Estimates, from a fitted model

Each compound, then its ML-estimated fundamental band gap [eV]
Dy₂NiMnO₆ | 1.65
Te₂O₄.₇₅N₀.₂₅ | 3.15
Sr4Ga5CuSe12 | 1.97
KY(TiO3)2 | 3.31
TlTa2HO7 | 3.11
Bi₀.₂₄CsSb₀.₇₆Te₂ | 0.34
LiAs₃PbS₆ | 1.93
K₀.₉₈Rb₀.₀₂Ta₃Te₂O₁₂ | 4.01
BaLaAgO₃ | 3.31
RbLuS1.2Se0.8 | 3.52
GdInTe₃ | 0.86
Rb₂Sn₃ZnS₈ | 2.62
Cs₀.₆Rb₁.₄PdSe₂O₆ | 2.52
Al2GeS3 | 2.45
GdVTe₄ | 0.24
Cs₃Nd₂I₉ | 3.39
La₃Te₃W₂F₁₅ | 2.31
Cd₀.₀₃Ga₀.₉₇Sb₀.₉₉Te₀.₀₁ | 0.70
K₂Co₀.₉Ni₀.₁Se₂ | 1.69
Bi₂Sr₀.₁Mg₀.₉S₄ | 1.20
Pb0.6Ba0.4Se | 1.23
Sr2Ge3O8 | 4.58
TlSbO₁.₆S₀.₄ | 2.05
P5O8 | 5.80
GdI₂ClO₄ | 2.99
Ga0.4Bi1.6Al4O9 | 3.55
Al₀.₉Ga₀.₁As₀.₉Sb₀.₁ | 1.91
Na₃KAs₂Se₇ (C222₁, No. 20) | 1.89
CuAl₀.₁₃Ga₀.₈₇Te₂ | 1.37
Cs₃Ti₁.₆Pd₀.₄Cl₉ | 1.77
Sb₂Se₁.₇S₁.₃ | 1.32
Ca₂MgS₅ (Pnma, No. 62) | 2.80